Values estimated by a neural network for known or invented materials (not first-principles results):

Crystal	Symmetry	System	Method	Formation enthalpy [eV]
Na2Sn2Se5	Pbca	neutral Se vacancy, Se-rich	ML-DFT (r2SCAN)	1.09
La2GeRuO8	C2	neutral La vacancy, La-rich	ML-DFT (r2SCAN)	11.91
intermetallic Er8Ir5Cu3	Pm-3m, no. 221	neutral Ir vacancy, Ir-rich limit	ML-DFT (r2SCAN)	1.35
Cu2SnGeS4	I-42m, no. 121	neutral Sn vacancy, Sn-rich limit	ML-DFT (r2SCAN)	0.87
WSb2O7	P1, no. 1	neutral O vacancy, O-rich limit	ML-r²SCAN+U	2.02
Cs2Rb2RhO4	C2/m	neutral O vacancy, O-rich	ML-hybrid DFT (HSE06)	2.49
intermetallic NbMn4Fe	F-43m, no. 216	neutral Fe vacancy, Fe-rich limit	ML-DFT (r2SCAN)	1.84
H30C20SN6O10	P2_1, no. 4	neutral C vacancy, C-rich limit	ML-DFT (r2SCAN)	-0.03
V2Ni9Cu	P4/mmm	neutral V vacancy, V-rich	ML-DFT (r2SCAN)	2.54
Th4FeCoC4H2	Pmmm, no. 47	neutral H vacancy, H-rich limit	ML-DFT (r2SCAN)	1.12
barium titanium oxide Ba4Ti5O15	C2/c, no. 15	neutral O vacancy, O-rich limit	ML-DFT (r2SCAN)	0.71
intermetallic CaLaTiNi10	Immm, no. 71	neutral Ni vacancy, Ni-rich limit	ML-DFT (r2SCAN)	0.93